ML estimates for materials that may not exist (not first-principles results):

When amorphous Sb7Al9Te49S35 is calculated with ML-r2SCAN+rVV10 (remark: a learned potential made the glass), the Young's modulus is 21.4 GPa.

We ran ML-r2SCAN+rVV10 on WSe₂ (0001) [P6₃/mmc] grown on Zr₂Si (001) [I4/mcm] (remark: this method failed a lab check) and found that its work of separation is 1.49 J/m².

We ran ML-HSE06 + SOC on the interface of In₀.₆₂₅Al₀.₂₅Ga₀.₁₂₅P with GaAs, coherently strained to (001)-oriented GaAs (remark: this method failed a lab check) and found that its electron barrier from the first layer into the second is -0.24 eV.

We ran ML-r2SCAN+rVV10 with HSE06 band edges on a H dopant on a S site in MgCd₂Se₂S (space group No. 9) (remark: further charges may be stable) and found that its transition level above valence band (0/-1) is 2.07 eV.

When MnMoF6 (space group P-1) is calculated with ML-r2SCAN+U (remark: without LO-TO splitting), the highest zone-center phonon frequency is 609 cm⁻¹.

We ran ML-r2SCAN with HSE06 band edges on the interface between Er₅Si₃ and Si (110) (remark: this method failed a lab check; 4f levels left out) and found that its electron barrier is 0.36 eV.

We ran ML-r2SCAN+D4 on BeCN₂ (space group No. 194) and found that its estimated band gap is 2.71 eV.

We ran ML-r2SCAN with HSE06 band edges on a Ba dopant on a Rb site in RbOH·H₂O (space group No. 36) (remark: further charges may be stable) and found that its transition level above valence band (+1/0) is 6.06 eV.